# Approximate values from a learned model for possibly hypothetical materials

Te₃Zn(110) surface (Im3̄m, cubic) by ML-r2SCAN+rVV10 → electron work function 4.82 eV
Na2Cd4In2TeS7 (P1) by ML-r²SCAN → r2SCAN high-frequency relative permittivity 5.04
BaCu(SeO3)2 (C2/c) by ML-r²SCAN → bulk modulus 40.3 GPa
Mg₁₅PbTe₁₆ (I4̄3m, cubic), hydrogen at an interstitial site (Hᵢ) by an ML model of the study of a defect (r2SCAN, against HSE06's band edges) (remark: further charges may be stable) → energy of formation of the defect with the Fermi energy at the gap centre, in the growth limit that favours it 1.39 eV